A fitted model's guesses for possibly hypothetical materials:

Nb4Ge2C3 [P-3m1] was studied in ML-r2SCAN meta-GGA, where its energy of formation equals -0.43 eV per atom.
Within an ML model of a dielectric-dependent hybrid with spin–orbit coupling, β-Al1.25Ga0.75O3/β-Al1.5Ga0.5O3 on β-Al0.75Ga1.25O3(001) (remark: this method failed a lab check) is found to have an electron barrier from the first layer into the second of 0.18 eV.
Within ML-r2SCAN+U and HSE06, Na4FeI6F [P-1, no. 2] is found to have an electronic permittivity of 3.75.
Within ML-r2SCAN meta-GGA, CdScO(VO4) [C2/c] is found to have a hole mass of 2.57 m_e.